Machine-learning estimates, not calculations

Crystal, Space group, Case, Method, Remark, Result
4H-silicon carbide, -, rhenium substitutional on carbon next to a gallium substitutional on silicon, estimated HSE06, shallow levels aren't counted, transition level above valence band (0/-1) 3.04 eV
hafnium oxide, "P2_1/c, #14", "B_{i} diffusion, monoclinic, 1- charge state", surrogate r²SCAN, -, migration barrier 1.62 eV